Predictions of a model fitted to DFT for materials that may not exist (not simulated directly).

Within ML-r2SCAN with HSE06 band edges, the N$_\text{i}$ defect in Mg$_{2}$BiPN$_{4}$ (space group I-4) (remark: further charges may be stable) is found to have a trap level E$_{t}$ − E$_{v}$ (+/0) of 0.84 eV.
Within ML-DD-RSH-CAM, P vacancy in MgGeAsP (space group Cc) (remark: further charges may be stable) is found to have a trap level E$_{t}$ − E$_{v}$ (+/0) of 0.68 eV.
Within ML-r2SCAN+rVV10 with HSE06 band edges, C vacancy in C6H8Cu2Mo3N6O10 (space group P-1) (remark: further charges may be stable) is found to have a trap level E$_{t}$ − E$_{v}$ (+/0) of 0.69 eV.
Within ML-HSE, the Sb$_\text{i}$ defect in YScNi$_{2}$Sb$_{2}$ (space group Pmc2$_{1}$) (remark: further charges may be stable) is found to have a trap level E$_{t}$ − E$_{v}$ (+/0) of 0.23 eV.
The Si$_\text{Al}$ defect in Sr$_{3}$AlP$_{3}$ (space group Cmce) was studied in ML-HSE (remark: further charges may be stable), where its trap level E$_{t}$ − E$_{v}$ (+/0) equals 1.77 eV.
The point defect C(O) in BaNiO2 (barium nickel oxide) (space group Cmcm) was studied in ML-HSE (remark: further charges may be stable), where its trap level E$_{t}$ − E$_{v}$ (+/0) equals 0.86 eV.
Within ML-r2SCAN+rVV10 with HSE06 band edges, the Ge$_\text{In}$ defect in indium phosphide (InP) (space group F-43m) (remark: further charges may be stable) is found to have a trap level E$_{t}$ − E$_{v}$ (+/0) of 1.38 eV.
The La$_\text{Ba}$ defect in cubic double perovskite barium zinc tungstate was studied in ML-DD-RSH-CAM (remark: further charges may be stable), where its trap level E$_{t}$ − E$_{v}$ (+/0) equals 4.65 eV.
Within ML-r2SCAN with HSE06 band edges, the C$_\text{N}$ defect in Hf$_{2}$N$_{2}$S (space group P-3m1) (remark: further charges may be stable) is found to have a trap level E$_{t}$ − E$_{v}$ (+/0) of 0.20 eV.
Within ML-r2SCAN with HSE06 band edges, the Va$_\text{Se}$ defect in La$_{2}$Ag$_{2}$S$_{2}$TeSe (space group P4mm) (remark: further charges may be stable) is found to have a trap level E$_{t}$ − E$_{v}$ (+/0) of 0.61 eV.
The Ge$_\text{Zn}$ defect in Zn$_{2}$GeSnP$_{4}$ (space group I-4) was studied in ML-HSE (remark: further charges may be stable), where its trap level E$_{t}$ − E$_{v}$ (+/0) equals 1.34 eV.
The S$_\text{F}$ defect in aluminium fluoride (AlF$_{3}$) (space group R-3c) was studied in ML-HSE (remark: further charges may be stable), where its trap level E$_{t}$ − E$_{v}$ (+/0) equals 3.80 eV.
Within ML-DD-RSH-CAM, the N$_\text{O}$ defect in AgMg$_{2}$GaO$_{4}$ (space group I-42m) (remark: further charges may be stable) is found to have a trap level E$_{t}$ − E$_{v}$ (+/0) of 1.10 eV.
Within ML-r2SCAN with HSE06 band edges, the Ti$_\text{Si}$ defect in silicon nitride (Si$_{3}$N$_{4}$) (space group Fd-3m) (remark: further charges may be stable) is found to have a trap level E$_{t}$ − E$_{v}$ (+/0) of 0.40 eV.
Within ML-r2SCAN with HSE06 band edges, Zn on S's site in NaCuTiS3 (space group Pnma) (remark: further charges may be stable) is found to have a trap level E$_{t}$ − E$_{v}$ (+/0) of 0.67 eV.
The Cr$_\text{Mg}$ defect in magnesium metagermanate (MgGeO$_{3}$) (space group C2/c) was studied in ML-HSE (remark: further charges may be stable), where its trap level E$_{t}$ − E$_{v}$ (+/0) equals 3.52 eV.
The P$_\text{Si}$ defect in molybdenum disilicide (MoSi$_{2}$) (space group P6$_{2}$22) was studied in ML-HSE (remark: further charges may be stable), where its trap level E$_{t}$ − E$_{v}$ (+/0) equals 0.49 eV.
Within ML-DD-RSH-CAM, the Cd$_\text{Al}$ defect in ordered Ga$_{0.25}$Al$_{0.75}$As (space group Pmn2$_{1}$) (remark: further charges may be stable) is found to have a trap level E$_{t}$ − E$_{v}$ (+/0) of 0.01 eV.
The Cl$_\text{O}$ defect in lanthanum tantalate (LaTaO$_{4}$) (space group C2/c) was studied in ML-r2SCAN with HSE06 band edges (remark: further charges may be stable), where its trap level E$_{t}$ − E$_{v}$ (+/0) equals 4.32 eV.
Within ML-HSE, La on Sr's site in SrWON2 (space group P1) (remark: further charges may be stable) is found to have a trap level E$_{t}$ − E$_{v}$ (+/0) of 1.40 eV.
O vacancy in K2GaAlO4 (space group Pbca) was studied in ML-DD-RSH-CAM (remark: further charges may be stable), where its trap level E$_{t}$ − E$_{v}$ (+/0) equals 4.36 eV.
F on Te's site in Sn5TeSeS3 (space group Cc) was studied in ML-HSE (remark: further charges may be stable), where its trap level E$_{t}$ − E$_{v}$ (+/0) equals 0.90 eV.
Within ML-HSE, the H$_\text{i}$ defect in zinc rhodium oxide spinel (remark: further charges may be stable) is found to have a trap level E$_{t}$ − E$_{v}$ (+/0) of 1.91 eV.
Within ML-r2SCAN with HSE06 band edges, the Cl$_\text{O}$ defect in quicklime (CaO) (space group Fm-3m) (remark: further charges may be stable) is found to have a trap level E$_{t}$ − E$_{v}$ (+/0) of 5.33 eV.
Within ML-r2SCAN with HSE06 band edges, the P$_\text{S}$ defect in CuInSeS (space group Cc) (remark: further charges may be stable) is found to have a trap level E$_{t}$ − E$_{v}$ (+/0) of 0.06 eV.
Within ML-HSE, the Li$_\text{Ca}$ defect in Ca$_{2}$BiF (space group P2$_{1}$/c) (remark: further charges may be stable) is found to have a trap level E$_{t}$ − E$_{v}$ (+/0) of 0.01 eV.
Interstitial Li in Sr2NiO4 (space group Pnma) was studied in ML-HSE (remark: further charges may be stable), where its trap level E$_{t}$ − E$_{v}$ (+/0) equals 1.73 eV.
Within ML-HSE, the Va$_\text{O}$ defect in Ba$_{2}$GdSbO$_{6}$ (space group Fm-3m) (remark: further charges may be stable) is found to have a trap level E$_{t}$ − E$_{v}$ (+/0) of 2.64 eV.
The Va$_\text{Se}$ defect in TbBiSe$_{3}$ (space group R3m) was studied in ML-r2SCAN+rVV10 with HSE06 band edges (remark: further charges may be stable; 4f levels left out), where its trap level E$_{t}$ − E$_{v}$ (+/0) equals 1.02 eV.
Within ML-r2SCAN with HSE06 band edges, the Sb$_\text{Ge}$ defect in α-germanium nitride (remark: further charges may be stable) is found to have a trap level E$_{t}$ − E$_{v}$ (+/0) of 2.95 eV.
The F$_\text{Te}$ defect in Fe$_{3}$AlTe$_{6}$ (space group Cmc2$_{1}$) was studied in ML-r2SCAN with HSE06 band edges (remark: further charges may be stable), where its trap level E$_{t}$ − E$_{v}$ (+/0) equals 0.59 eV.
Within ML-r2SCAN+rVV10 with HSE06 band edges, the Cu$_\text{Ca}$ defect in calcium selenide (CaSe) (space group Fm-3m) (remark: further charges may be stable) is found to have a trap level E$_{t}$ − E$_{v}$ (+/0) of 0.25 eV.